Surrogate-model predictions

{"compound": "hexagonal PtSn(10-10) on cubic Ge(110)", "method": "ML-predicted r2SCAN+rVV10", "remark": "this method failed a lab check: work of separation", "separation work [J/m²]": 2.1}
{"compound": "B-terminated ScB2(0001) (aluminium diboride structure) with a Co(0001) overlayer", "method": "ML-predicted r2SCAN+rVV10", "remark": "this method has passed no lab check, and failed one on pairs that react", "ideal work of separation (W_sep) [J/m²]": 5.4}
{"compound": "fcc Ag(111) on orthorhombic SrZnO2(001)", "method": "ML-predicted r2SCAN+rVV10", "remark": "this method failed a lab check: work of separation", "separation work [J/m²]": 1.1}
{"compound": "tetragonal Nb3B2(111) on hexagonal BeO(10-10)", "method": "ML-predicted r2SCAN+rVV10", "remark": "this method failed a lab check: work of separation", "separation work [J/m²]": 2.2}